formula	symmetry	method	static permittivity
Cd₂O₄Si	Pnma, no. 62	ML-HSE06 hybrid DFT	8.3
As₂O₁₁Pb₃Sm₂	P3m1, no. 156	ML-r2SCAN meta-GGA	27.7
Li3AsO4	Pmn21	ML-r2SCAN meta-GGA	5.53
Sc₂SrTe₄	Pnma, no. 62	ML-r2SCAN and HSE06	18.1
C₂O₆Ti	P2₁/c, no. 14	ML-r2SCAN meta-GGA	20.9
NiO₅Sc₂	P-1, no. 2	ML-r2SCAN meta-GGA	19.1
C₁₆H₁₅N₃OS	P-1, no. 2	ML-r2SCAN+rVV10 and HSE06	4.01
S₃Y₂	R-3m, no. 166	ML-r2SCAN and r2SCAN+rVV10	13.4
F₃LiOPd	Pc, no. 7	ML-r2SCANh	7.9
CaHgO₄Zn₂	C2/m, no. 12	ML-r2SCAN meta-GGA	9.7
Al₂Fe₂HfSe₁₀Ti₂	Pbcm, no. 57	ML-PBEsol+U	19.7
Al₄CuH₃O₈	R-3m, no. 166	ML-r2SCAN+U and HSE06	11.3
Ba₃Ho₃N₅	C2/c, no. 15	ML-r2SCAN meta-GGA	31.7
huntite-type B₄O₁₂Sc₃Y	-	ML-HSE06 hybrid DFT	13.8
Be₈S₉Te₃Zn₄	Pbam, no. 55	ML-r2SCAN and r2SCAN+rVV10	8.2
C₂₃H₃₄O₃	P1, no. 1	ML-r2SCAN meta-GGA	3.67
KBa3TaO6	R-3c	ML-r2SCAN meta-GGA	18.7
CdClF₂Tl	P4mm, no. 99	ML-r2SCAN+rVV10	14.9
Cs₂F₆NaSc	Fm-3m, no. 225	ML-r2SCAN+U and HSE06	7.0
BeCN₂	I-42d, no. 122	ML-r2SCANh	6.6
Bi₂O₅Th	C2/m, no. 12	ML-r2SCAN+U and HSE06	38.5
BiCo₂GaO₅	Pca2₁, no. 29	ML-r2SCAN+U and HSE06	16.2
Ag₃Nb₇O₁₉	P6₃/m, no. 176	ML-r2SCAN+U and HSE06	84
F₈Fe₂Sr	P-1, no. 2	ML-r2SCAN+U and HSE06	10.0
AlFe₃Mo₈O₁₆	P2₁/m, no. 11	ML-r2SCAN+U and HSE06	12.0
Ba2Be6V2Te3Se11	P-1	ML-r2SCAN and r2SCAN+rVV10	13.4
MnO₇SrV₂	P-1, no. 2	ML-PBEsol+U	12.7
Cl₃F₁₃Sb₂	P-1, no. 2	ML-PBE0	5.22
Cu₃ScSe₄Sr	P-43m, no. 215	ML-r2SCAN meta-GGA	10.1
C₅H₈BF₃N₂	P2₁/m, no. 11	ML-r2SCAN meta-GGA	3.63
CaGaAlTe4	I-4	ML-r2SCAN and r2SCAN+rVV10	11.1
ClEr₃O₄	Cmcm, no. 63	ML-r2SCAN meta-GGA	11.9